Surrogate-model predictions for materials that may not exist (not simulated directly)

Task: estimate the ML-HSE06+SOC result for AlAs₀.₈₁₂₅P₀.₁₈₇₅/In₀.₃₁₂₅Ga₀.₆₈₇₅As on a (001) GaAs substrate (remark: this method failed a lab check).
Answer: hole barrier from the first layer into the second -0.8 eV

Q: What does ML-DFT-HSE06 give for Cr_Sc in ScVO₈Se₂ (space group P2₁/c) (remark: further charges may be stable)?
A: The transition level above valence band (+1/0) is 0.5 eV.